Estimates from a network trained on simulations for real and hypothetical materials

ML-r2SCAN meta-GGA gives a neutral missing oxygen atom (v_O) in Ba₂La₄O₂Sb₃ (space group I4/mmm) (O-rich regime) a formation enthalpy of 6.6 eV.